Mg1 Nb1 Ni2 (P4/mmm) by ML-DFT-r2SCAN → Debye temperature 388 K
B5 O10 Y1 Zn1 (P21/c) by ML-DFT-r2SCAN → Debye temperature 695 K
As7 B7 Nb15 Np7 O44 (P4/nmm) by ML-DFT-r2SCAN → Debye temperature 453 K
O12 S3 Zn1 Zr1 (R3c) by ML-DFT-r2SCAN → Debye temperature 395 K
Ni5Rh3 (I-4m2) by ML-DFT-r2SCAN → Debye temperature 463 K
Mo1 O5 V2 (P-1) by ML-DFT-r2SCAN → Debye temperature 589 K
Au2 Br1 I7 Mg1 (Pm) by ML-DFT-r2SCAN → Debye temperature 114 K
Ca1 O3 Ti1 (P4/mbm) by ML-DFT-r2SCAN → Debye temperature 794 K
HI (Cmc21) by ML-r2SCAN+rVV10 → Debye temperature 130 K
B1 Be1 Br3 N2 Sr2 (P3m1) by ML-DFT-r2SCAN → Debye temperature 246 K
Bi2 Cs3 Fe1 O6 (Cm) by ML-r2SCAN+U → Debye temperature 173 K
Ag2 Ca2 Mg2 Sr1 (R-3m) by ML-DFT-r2SCAN → Debye temperature 183 K
C5 Sc1 Ti5 (C2/m) by ML-DFT-r2SCAN → Debye temperature 855 K
Ac2 C3 O6 (C2/m) by ML-DFT-r2SCAN → Debye temperature 288 K
Mn1 Ni5 Zr4 (R-3m) by ML-DFT-r2SCAN → Debye temperature 307 K
ordered LaMg0.5Zn1.5 (P63/mmc) by ML-DFT-r2SCAN → Debye temperature 235 K
O6 Ti1 Zr2 (C2/c) by ML-DFT-r2SCAN → Debye temperature 554 K
Cl1 O1 Rh1 (Pmmn) by ML-r2SCAN+rVV10 → Debye temperature 348 K
Ag5 Al2 Ga1 (Pbam) by ML-DFT-r2SCAN → Debye temperature 235 K
Al6 Pd5 (Immm) by ML-DFT-r2SCAN → Debye temperature 397 K
As1 Hf1 La1 O6 (P21/c) by ML-r2SCAN+rVV10 → Debye temperature 378 K
As2 Bi1 N1 (Pm) by ML-r2SCAN+rVV10 → Debye temperature 177 K
Fe1 Mo2 O12 Sr6 (C2/m) by ML-r2SCAN+U → Debye temperature 493 K
Ag1 Ni1 O6 Tc2 (C2/c) by ML-r2SCAN+U → Debye temperature 348 K
Cs2 Se2 (P63/mmc) by ML-r2SCAN+rVV10 → Debye temperature 116 K
Ag1 N2 Sr6 (C2/m) by ML-r2SCAN+rVV10 → Debye temperature 182 K
NbMgPd2As2 (P-3m1) by ML-DFT-r2SCAN → Debye temperature 259 K
F10 Hf1 Ra3 (Cmcm) by ML-DFT-r2SCAN → Debye temperature 243 K
Al5 Fe5 Ga1 In1 Ni6 Pt6 (Cmmm) by ML-DFT-r2SCAN → Debye temperature 358 K
Al2 Ni6 Sn9 W6 (I4/mmm) by ML-DFT-r2SCAN → Debye temperature 335 K
As1 Ba4 Co2 (I-42d) by ML-r2SCAN+rVV10 → Debye temperature 152 K
Cu1 Sc2 Te4 (Fd-3m) by ML-DFT-r2SCAN → Debye temperature 181 K